Within ML-r2SCAN, YTiN₂ (Pnma) is found to have a K_0 of 199 GPa.